Values estimated by a neural network for known or invented materials.

crystal; space group; case; theory; electron work function [eV]
Mg3MoN4; P-6m2; (11-20) surface; ML-r2SCAN; 3.7
TiNb14Cr; Cmmm; (021) surface; ML-r2SCAN; 3.8
(113) SnCu2Co3TaCa2 surface; P4/mmm, tetragonal; -; ML-r2SCAN; 3.6
LaIrSi2 (lanthanum iridium silicide); Cmcm, orthorhombic; (023) surface plane; ML-r2SCAN; 3.8